Gd5Al3 on Si(111) by ML-r²SCAN with HSE06 band edges (remark: this method failed a lab check; 4f levels left out) → electron barrier 0.29 eV
Zr2Si contact to N-terminated diamond(111) by ML-r²SCAN with HSE06 band edges (remark: this method failed a lab check) → electron barrier 1.87 eV
Tm contact to β-Ga2O3(100) by ML-r²SCAN with HSE06 band edges (remark: this method failed a lab check; 4f levels left out) → electron barrier 0.06 eV
La3Se4 contact to GaN(10-10) by ML-r²SCAN with HSE06 band edges (remark: this method failed a lab check) → electron barrier 0.64 eV
CoAl contact to ZnO(000-1) by ML-r²SCAN with HSE06 band edges (remark: this method failed a lab check) → electron barrier -0.08 eV
V3Pt on Ga2AsSb(001) by ML-r²SCAN with HSE06 band edges (remark: this method failed a lab check) → electron barrier 0.20 eV
VNi3 contact to Si(110), with interfacial Ba by ML-r²SCAN with HSE06 band edges (remark: this method failed a lab check) → electron barrier 0.39 eV
Fe3Sn contact to AlGaN2(0001) by ML-r²SCAN with HSE06 band edges (remark: this method failed a lab check) → electron barrier 1.71 eV
TiCu contact to 6H-SiC(000-1) by ML-r²SCAN with HSE06 band edges (remark: this method failed a lab check) → electron barrier 0.80 eV
VRh contact to H-terminated diamond(110) by ML-r²SCAN with HSE06 band edges (remark: this method failed a lab check) → electron barrier 4.68 eV
TaIr3 contact to 6H-SiC(0001) by ML-r²SCAN with HSE06 band edges (remark: this method failed a lab check) → electron barrier 1.64 eV
Mg2Cu contact to 6H-SiC(000-1) by ML-r²SCAN with HSE06 band edges (remark: this method failed a lab check) → electron barrier 1.52 eV
NbS on 3C-SiC(001) by ML-r²SCAN with HSE06 band edges (remark: this method failed a lab check) → electron barrier 0.10 eV
SnP3 contact to Si(111), with interfacial Hf by ML-r²SCAN with HSE06 band edges (remark: this method failed a lab check) → electron barrier 0.15 eV
Pt3Si contact to Ge(111) by ML-r²SCAN with HSE06 band edges (remark: this method failed a lab check) → electron barrier 0.73 eV
TiC contact to ZnO(0001) by ML-r²SCAN with HSE06 band edges (remark: this method failed a lab check) → electron barrier -0.35 eV
Fe3Si on 3C-SiC(110) by ML-r²SCAN with HSE06 band edges (remark: this method failed a lab check) → electron barrier 0.46 eV
Pt3Si on SiGe(001) by ML-r²SCAN with HSE06 band edges (remark: this method failed a lab check) → electron barrier 0.82 eV
Lu3Si5 contact to GaN(000-1) by ML-r²SCAN with HSE06 band edges (remark: this method failed a lab check) → electron barrier -0.03 eV
Pt5Ga3 on Si(111) by ML-r²SCAN with HSE06 band edges (remark: this method failed a lab check) → electron barrier 0.74 eV
TiNi2Ga on Cd2SeTe(110) by ML-r²SCAN with HSE06 band edges (remark: this method failed a lab check) → electron barrier -0.31 eV
NbSn2 contact to CdZnTe2(110) by ML-r²SCAN with HSE06 band edges (remark: this method failed a lab check) → electron barrier 0.77 eV
MoIr3 contact to 6H-SiC(000-1) by ML-r²SCAN with HSE06 band edges (remark: this method failed a lab check) → electron barrier 0.88 eV
TiRh3 on 4H-SiC(0001) by ML-r²SCAN with HSE06 band edges (remark: this method failed a lab check) → electron barrier 1.55 eV